A fitted model's guesses for known or invented materials (not first-principles results):

We ran ML-r²SCAN+rVV10 on non-crystalline (SiO2)0.773(Al2O3)0.105(ZrO2)0.122 (remark: a learned potential made the glass) and found that its Young's modulus is 73 GPa.
When non-crystalline (Ta2O5)0.589(In2O3)0.28(SiO2)0.131 is calculated with ML-r²SCAN+rVV10 (remark: a learned potential made the glass), the Young's modulus is 94 GPa.
When non-crystalline Ge14Te17Se57S12 is calculated with ML-r²SCAN+rVV10 (remark: a learned potential made the glass), the Young's modulus is 14 GPa.
When non-crystalline W28Si13Sb43Te16 is calculated with ML-r²SCAN+rVV10 (remark: a learned potential made the glass), the Young's modulus is 55 GPa.
We ran ML-r²SCAN+rVV10 on non-crystalline Sn15Ge22Se63 (remark: a learned potential made the glass) and found that its Young's modulus is 19 GPa.
When non-crystalline Ge34Sb19Te25Se22 is calculated with ML-r²SCAN+rVV10 (remark: a learned potential made the glass), the Young's modulus is 27 GPa.
When non-crystalline (HfO2)0.576(ZrO2)0.337(B2O3)0.087 is calculated with ML-r²SCAN+rVV10 (remark: a learned potential made the glass), the Young's modulus is 135 GPa.
We ran ML-r²SCAN+rVV10 on amorphous S14Si53Te23Se10 (remark: a learned potential made the glass) and found that its Young's modulus is 35 GPa.
When non-crystalline Hf17As24Te17Se42 is calculated with ML-r²SCAN+rVV10 (remark: a learned potential made the glass), the Young's modulus is 25 GPa.
We ran ML-r²SCAN+rVV10 on amorphous Hf68B32 oxide (remark: a learned potential made the glass) and found that its Young's modulus is 123 GPa.
When non-crystalline (SiO2)0.789(Al2O3)0.081(GeO2)0.13 is calculated with ML-r²SCAN+rVV10 (remark: a learned potential made the glass), the Young's modulus is 67 GPa.
We ran ML-r2SCAN on a-Fe72Y7B21 (remark: a learned potential made the glass; the modulus is about 15% above a fully relaxed glass's) and found that its Young's modulus is 146 GPa.